{"compound": "orthorhombic GdScO3(110) on a cubic ZnGa2O4(100) substrate", "method": "ML-r2SCAN+rVV10", "remark": "this method failed a lab check", "work of interfacial separation [J m⁻²]": 2.95}